Formula	Symmetry	Case	Theory	Remark	Result
Bi$_{3}$Mn deposited on amorphous HfO$_{2}$	-	-	ML-r2SCAN	a learned potential made the glass; this method failed a lab check	effective work function 4.37 eV
Sc$_{5}$RuAg$_{4}$ intermetallic	P4/mmm, #123	-	ML-r2SCAN	-	rigidity modulus 37.4 GPa
zirconium chromium oxide (ZrCr$_{2}$O$_{8}$)	P$\bar{3}$m1, #164	(01$\bar{1}$3) face	ML-r²SCAN+rVV10	-	surface energy γ 0.44 J/m2
Pm-3m Ni3Ge(111) on P63/mmc Pt2B(10-10)	-	-	ML-r²SCAN+rVV10	this method failed a lab check	interfacial work of separation 3.52 J/m2
(2 2 $\bar{1}$) CaBa$_{2}$(PO$_{4}$)$_{2}$ surface	P$\bar{1}$, #2	from the bulk band edges	ML-r2SCAN	-	E$_{vac}$ − E$_{VBM}$ 6.37 eV
a-La$_{0.67}$Si$_{0.33}$O$_{1.38}$N$_{0.19}$	-	-	ML-r2SCAN	a learned potential made the glass	formation energy E$_{f}$ -3.21 eV atom⁻¹
Bi$_{2}$Te$_{2}$S	R$\bar{3}$m, #166	substitutional P on the S site (PS)	ML-r²SCAN+rVV10 with HSE06 band edges	further charges may be stable	(+1/0) thermodynamic transition level above the valence band edge 0.05 eV
Cu$_{2}$MgGeSe$_{4}$	Pmn2$_{1}$, #31	-	ML-r2SCAN	-	ion-clamped dielectric constant 9.0